Predictions of a model fitted to DFT for known or invented materials

[ML-r²SCAN+U] LiYNiWO6 [P21] (remark: without LO-TO splitting): top optical phonon = 842 cm-1